# Learned estimates of DFT results for known or invented materials (not calculations)

With ML-DFT (r2SCAN), we obtain for melt-quenched amorphous Si₃₄.₇Ti₁.₄O₄₇.₃N₁₆.₆ (remark: a learned potential made the glass) a formation energy per atom (ΔEf) of -2.34 eV/atom.